Neural-network predictions for possibly hypothetical materials (not simulated directly):

Calculations on Ba2AlBS4 (space group I-4) (at 300 K) with ML-r²SCAN yield an isotopically pure lattice thermal conductivity of 1.26 W/(m K).